Estimates for ideal, clean interfaces

Within ML-predicted r²SCAN+rVV10, LaGaO₃(100) with an Ir(111) overlayer (remark: this method failed a lab check: a work of adhesion's change between two substrates) is found to have a work of separation (WoS) of 1.5 J/m².

Within ML-predicted r²SCAN+rVV10, cubic LuIr₂(111)/hexagonal ThIr₅(112̄1) is found to have a work of interfacial separation of 4.4 J/m².

Within ML-predicted r²SCAN+rVV10, hexagonal Ti₂AlN(0001)/rhombohedral Al₄C₃(0001) (remark: this method failed a lab check: work of separation) is found to have a work of interfacial separation of 2.5 J/m².

Within ML-predicted r²SCAN+rVV10, tetragonal CoSn₂(110)/tetragonal WSi₂(001) is found to have a work of interfacial separation of 2.2 J/m².